Surrogate-model predictions for real and hypothetical materials (not first-principles results).

| compound | space group | system | functional | result |
|---|---|---|---|---|
| HfTiCO | C2/m | - | ML-r²SCAN | unscreened Drude plasma energy 4.17 eV |
| Sr2ZnPN | P21/m | - | ML-r2SCAN+rVV10 | universal anisotropic index 0.43 |
| Zr6Nb3CI2 | P-3m1 | - | ML-r²SCAN | lightness (L*) 77.2 |
| W2Rh3Zn | P4/mmm | - | ML-r²SCAN | magnetic moment per atom 0.000 μB per atom |
| C24H30Dy2O18P6 | P-1 | - | ML-r2SCAN+rVV10 | B/G 2.12 |
| Rb2PbP4O12 | I-4 | at 300 K | ML-r²SCAN | median lifetime of heat-carrying phonons 3.35 ps |
| Fr2PdBr6 | P-31m | - | ML-r2SCAN shifted to the HSE06 gap + spin-orbit coupling | linear absorption coefficient (direct transitions, 589 nm) 10.7 per μm |
| Y4InFe2Pd | Pm | - | ML-r²SCAN | lightness (L*) 76.8 |